| compound | space group | case | functional | remark | result |
|---|---|---|---|---|---|
| Sr3As4 | Fdd2 | Ge on As's site | ML-r²SCAN+rVV10 with HSE06 band edges | further charges may be stable | acceptor ionization energy (0/-1) 0.61 eV |
| As3 B35 N12 P18 Sb2 | P4̄ | Ge_As defect | an ML model of the study of a defect (r²SCAN, against HSE06's band edges, with one trapped carrier's self-interaction removed) | further charges may be stable | E_f(defect) at E_F = (E_V + E_C)/2 for the most favorable chemical potentials 0.40 eV |